# A fitted model's guesses for materials that may not exist

amorphous B56Sb44 oxide
functional: ML-r2SCAN with HSE06's shift
remark: a learned potential made the glass; this method failed a lab check
n at 633 nm: 1.83

IrAgYBa (F$\bar{4}$3m, No. 216)
functional: ML-r2SCAN meta-GGA
λ$_{dip}$ (reflectance): 497 nm

ThAgAsO (P4/nmm)
functional: ML-r2SCAN meta-GGA
vibrational free energy F$_{vib}$ at T = 100 K: 28 meV/atom

Pd$_3$Ni$_3$Cr$_5$Ti (Cmmm, No. 65)
functional: ML-r2SCAN meta-GGA
imaginary part of the interband dielectric function at 0.5 eV: 78

MnPaF6 (R-3)
functional: ML-r2SCAN+U
estimated band gap in the presence of spin-orbit coupling: 1.5 eV

VSbO$_2$Cl$_6$ (P$\bar{1}$, No. 2)
functional: ML-r2SCAN+rVV10 shifted to the HSE06 gap
n$_∞$: 1.9

Y4MgZn3 (R-3m)
functional: ML-r2SCAN meta-GGA
elastic tensor component C$_{11}$: 115 GPa

PbSe(100) covered by Zr$_2$N$_2$S(10$\bar{1}$0), fit 3
functional: ML-r2SCAN+rVV10 with HSE06 band edges
conduction band lineup (Zr$_2$N$_2$S measured from PbSe): 0.3 eV